BaSr3Co4O12 (P1) / ML-r2SCAN+U shifted to the HSE06 gap / absorption threshold for vertical transitions at α = 1 μm⁻¹ 2.95 eV
WOBr₄ (I4) / ML-r2SCAN and r2SCAN+rVV10 / birefringence Δn 0.278
Hf₂Dy₂O₇ (C2/m), temp. 300 K / ML-r2SCAN meta-GGA / median relaxation time τ of the heat carriers 11.5 ps
Ni₂Si₄O₉ (P3̄c1) / ML-r2SCAN meta-GGA / maximum local moment m_max 1.51 μB
W₄PdS₈ (F4̄3m) / ML-r2SCAN meta-GGA / ε2^inter(2 eV) 5.41
Ga₂Nb₄CN (P6₃/mmc) / ML-r2SCAN meta-GGA / density of electronic states at εF 0.357 per eV per atom
BaScLa₂ (C2/m) / ML-r2SCAN meta-GGA / ρλ product along the best axis 21.8 ×10⁻¹⁶ Ω m²
Sc₆GeP₂Se₃ (C2/m) / ML-r2SCAN meta-GGA / optical reflectivity R at 450 nm 33.3 %